| Formula | Symmetry | System | Theory | Remark | Result |
|---|---|---|---|---|---|
| ordered Zn0.5Hg0.5Te0.4375Se0.5625 | Fmmm, no. 69 | point defect As_Se, at the allowed chemical potentials that minimize its formation energy | ML-r²SCAN+rVV10 with HSE06 band edges | further charges may be stable | ΔHf (EF = E_VBM + Eg/2) 0.6 eV |
| interface between Mo(110) and HfN(110) | - | - | ML-r²SCAN+rVV10 | this method failed a lab check | interfacial cleavage energy 4.1 J m⁻² |
| Zr4ZnGa5 | P4/mmm | - | ML-r2SCAN | - | heat of formation -0.5 eV/atom |
| amorphous Se-S-Ge (26 at.% S and 14 at.% Ge, balance Se) | - | - | ML-r2SCAN | a learned potential made the glass | static dielectric constant 6.7 |
| GaIrSc | Pnma, no. 62 | - | ML-r2SCAN | - | shear modulus G 35 GPa |
| interface between W(110) and NaTaO3(001) | - | - | ML-r²SCAN+rVV10 with HSE06 band edges | - | Schottky barrier Φn 0.2 eV |
| amorphous Se75Zn25 oxide | - | - | ML-r²SCAN+rVV10 | a learned potential made the glass | Young modulus 40 GPa |
| MgAs4 | P41212, no. 92 | point defect Si_As | ML-r²SCAN with HSE06 band edges | further charges may be stable | (0/−) acceptor level above the valence band 0.2 eV |
| Ru(10-11)/1L antimonene contact | - | - | ML-r²SCAN+rVV10 with HSE06 band edges | this method failed a lab check | Schottky barrier Φn 1.0 eV |
| La2O3 | P-3m1, no. 164 | - | ML-PBE0 | - | optical permittivity ε_opt 4.1 |
| MnB4O7 | Pmn21 | (210) surface, from the bulk band edges | ML-r²SCAN+U | - | valence band maximum below the vacuum level 6.7 eV |
| Cr2MnAg2Se6 | C2/m, no. 12 | - | ML-r2SCAN | without LO-TO splitting | highest optical phonon frequency at Γ 275 cm⁻¹ |
| TiSb12O20 | I23, no. 197 | - | ML-r2SCAN | - | estimated bandgap 2.7 eV |
| CaPt deposited on SiO2 | - | - | ML-r2SCAN | a learned potential made the glass | rigid work of separation 1.7 J m⁻² |
| TiZnO3(01-12) surface | R-3, no. 148 | from the bulk band edges | ML-HSE06 | - | valence band maximum below the vacuum level 7.7 eV |
| crystalline W3TiN4 deposited on HfSiO4 | - | - | ML-r2SCAN | a learned potential made the glass; this method failed a lab check | effective work function 5.0 eV |